monoclinic RhBiScK<sub>3</sub>Se<sub>6</sub> in P2<sub>1</sub>/m, monoclinic was studied in ML-r2SCAN+rVV10, where its effective hole mass equals 1.31 m₀.
tungsten tellurium oxide glass (W<sub>0.7</sub>Te<sub>0.3</sub>O<sub>2.7</sub>) was studied in ML-r2SCAN (remark: a learned potential made the glass), where its ε(0) equals 16.6.
monoclinic CrAl<sub>2</sub>H<sub>4</sub>O<sub>4</sub>F<sub>5</sub> in P2<sub>1</sub>/c, monoclinic was studied in ML-r2SCAN+rVV10, where its modulus of rigidity equals 59 GPa.
RuAl (110) deposited on Hf-terminated SrHfO<sub>3</sub> (010) was studied in ML-r2SCAN+rVV10 with HSE06 band edges, where its electron injection barrier equals 2.53 eV.
Within ML-r2SCAN, a crystalline HfSi electrode on a-HfO<sub>2</sub>, interfacial oxygen 7 nm⁻² (remark: a learned potential made the glass) is found to have a work of separation with slabs frozen at the interface geometry of 3.07 J/m².
The neutral Au vacancy (V<sub>Au</sub>) in tetragonal Au<sub>2</sub>Os<sub>3</sub> in I4/mmm, tetragonal (in the gold-rich limit) was studied in ML-r2SCAN, where its formation enthalpy equals 0.63 eV.
amorphous Si20Sb6Te59Se15 was studied in ML-r2SCAN+D3 (remark: a learned potential made the glass), where its energy of formation (E<sub>form</sub>) equals -0.04 eV atom⁻¹.
CrGe2O7 in C2 was studied in ML-HSE06, where its estimated bandgap equals 3.47 eV.
monolayer SnS on Y(0001) was studied in ML-r2SCAN+rVV10, where its unrelaxed interfacial cleavage energy equals 4.32 J/m².
trigonal Ti<sub>2</sub>SrBaF<sub>12</sub> in P-31m, trigonal was studied in ML-r2SCAN, where its CBM effective mass equals 30 m₀.
Within ML-r2SCAN+rVV10, monoclinic BiNi<sub>2</sub>Se<sub>6</sub> in C2/m, monoclinic is found to have an estimated bandgap of 0.00 eV.
Within ML-r2SCAN, a crystalline Ca<sub>3</sub>WN<sub>4</sub> electrode on a-ZrO<sub>2</sub>, interfacial oxygen 2 nm⁻² (remark: a learned potential made the glass) is found to have a work of separation with slabs frozen at the interface geometry of 3.49 J/m².
Within ML-r2SCAN+U, orthorhombic ScTl<sub>4</sub>SbMoO<sub>9</sub> in Pmm2, orthorhombic (300 K) is found to have a lattice contribution to thermal conductivity in the isotopically pure limit of 0.88 W m-1 K-1.
Within ML-r2SCAN, Ho and Ta on each other's sites in HoTaF8 in Cccm (charge: 0) is found to have a formation energy of a pair of neighbouring anti-site defects of 2.56 eV.
LaNF in C2/m was studied in ML-r2SCAN, where its ε<sub>elec</sub> from r2SCAN equals 4.63.
Within ML-HSE06, monoclinic Al<sub>3</sub>LaCaTe<sub>7</sub> in P2<sub>1</sub>, monoclinic is found to have an estimated bandgap of 2.23 eV.